Surrogate-model predictions

hexagonal WB₂(0001) on top of cubic C(110) | ML-predicted r²SCAN+rVV10 (remark: this method failed a lab check: work of separation) | interfacial work of separation: 6.19 J/m2
hexagonal AuSn(101̄1) on top of bcc Na(110) | ML-predicted r²SCAN+rVV10 | interfacial work of separation: 1.55 J/m2
tetragonal LaOF(101) on top of cubic GaAs(111)A | ML-predicted r²SCAN+rVV10 | interfacial work of separation: 1.07 J/m2
interface between Pt₃Sn(111) and fluorite-structured PbF₂(110) | ML-predicted r²SCAN+rVV10 (remark: this method failed a lab check: a work of adhesion's change between two substrates) | interfacial work of separation: 0.62 J/m2
P-3m1 Ta2C(01-11) on Pm-3m CsBr(110) | ML-predicted r²SCAN+rVV10 (remark: this method failed a lab check: work of separation) | interfacial work of separation: 0.51 J/m2
tetragonal FeNi(101) on top of bcc Li(100) | ML-predicted r²SCAN+rVV10 | interfacial work of separation: 2.01 J/m2
tetragonal Hf₂Si(101) on top of monoclinic NbAs₂(201̄) | ML-predicted r²SCAN+rVV10 | interfacial work of separation: 3.01 J/m2
fcc Rh(110) on top of β-WP₂(010) | ML-predicted r²SCAN+rVV10 | interfacial work of separation: 3.68 J/m2